Surrogate-model predictions

tungsten (100) (Im-3m)/rhombohedral RbSmSe2 (10-14) interface / ML-estimated r2SCAN+rVV10 (remark: this method failed a lab check: work of separation) / work of separation 1.8 J/m²
hexagonal YCu5 (0001)/cubic terbium monotelluride (100) interface / ML-estimated r2SCAN+rVV10 / work of separation 1.6 J/m²
cubic strontium selenide (100)/cubic lead telluride (100) interface / ML-estimated r2SCAN+rVV10 / work of separation 0.8 J/m²
hexagonal tungsten carbide (11-20)/rhombohedral Bi3Se4 (0001) interface / ML-estimated r2SCAN+rVV10 / work of separation 2 J/m²
orthorhombic Sr3Sn2O7 (100)/orthorhombic tetraindium triselenide (010) interface / ML-estimated r2SCAN+rVV10 / work of separation 0.5 J/m²
cubic HfRu (110)/hexagonal YGa2 (0001) interface / ML-estimated r2SCAN+rVV10 / work of separation 3.1 J/m²
cubic ErMg (111)/hexagonal holmium (0001) interface / ML-estimated r2SCAN+rVV10 / work of separation 2.4 J/m²
cubic LuRh2 (100)/orthorhombic Nb5B6 (010) interface / ML-estimated r2SCAN+rVV10 / work of separation 4.8 J/m²
orthorhombic zirconium digermanide (021)/tetragonal CsAgO (110) interface / ML-estimated r2SCAN+rVV10 (remark: this method failed a lab check: work of separation) / work of separation 0.6 J/m²
I4/m Zr5Te4(110) on Pm-3m LuMg(110) / ML-estimated r2SCAN+rVV10 / work of separation 1.6 J/m²
cubic copper disulfide (110)/cubic gold (110) interface / ML-estimated r2SCAN+rVV10 / work of separation 1.3 J/m²
Pm-3m SrHg(110) on Fd-3m C(110) / ML-estimated r2SCAN+rVV10 (remark: this method failed a lab check: work of separation) / work of separation 1.9 J/m²